Crystal & Space group & System & Functional & Surface energy [J/m²] \\
\hline
lutetium oxide (Lu₈O₁₁) & #1 & (101̄) surface & ML-r²SCAN+rVV10 & 1.35 \\